Q: What does ML-HSE06 + spin-orbit coupling give for the InGaSb (In fraction 0.125)/In0.5Al0.5As0.5Sb0.5 heterojunction, pseudomorphic on GaSb(001) (remark: this method failed a lab check)?
A: The VBO (first layer − the second layer) is 0.54 eV.

Q: What does ML-HSE06 + spin-orbit coupling give for Si0.125Ge0.875/Ge on GaAs(001) (remark: this method failed a lab check)?
A: The VBO (first layer − the second layer) is -0.11 eV.

Task: estimate the ML-HSE06 + spin-orbit coupling result for the In0.9375Ga0.0625As0.9375Sb0.0625/In0.8125Al0.1875As0.9375P0.0625 heterojunction, pseudomorphic on InAs0.375Sb0.625(001) (remark: this method failed a lab check).
Answer: VBO (first layer − the second layer) 0.09 eV

Q: What does ML-HSE06 + spin-orbit coupling give for the In0.875Al0.0625Ga0.0625As/In0.4375Al0.5625As0.1875Sb0.8125 heterojunction, pseudomorphic on GaSb(001) (remark: this method failed a lab check)?
A: The VBO (first layer − the second layer) is -0.37 eV.

Task: estimate the ML-HSE06 + spin-orbit coupling result for the MgSeTe (Te fraction 0.25)/In0.125Al0.75Ga0.125As heterojunction, pseudomorphic on GaP0.6875Sb0.3125(001) (remark: this method failed a lab check).
Answer: VBO (first layer − the second layer) -0.71 eV

Q: What does ML-HSE06 + spin-orbit coupling give for In0.3125Ga0.6875As/In0.1875Al0.8125As0.9375Sb0.0625 on GaAs(110) (remark: this method failed a lab check)?
A: The VBO (first layer − the second layer) is 0.35 eV.

Q: What does ML-HSE06 + spin-orbit coupling give for the InGaAs (In fraction 0.1875)/AlPSb (Sb fraction 0.1875) heterojunction, pseudomorphic on GaAs(001) (remark: this method failed a lab check)?
A: The VBO (first layer − the second layer) is 0.53 eV.

Task: estimate the ML-HSE06 + spin-orbit coupling result for the In0.6875Al0.3125As0.3125P0.6875/InAlAs (In fraction 0.4375) heterojunction, pseudomorphic on InP(001) (remark: this method failed a lab check).
Answer: VBO (first layer − the second layer) -0.11 eV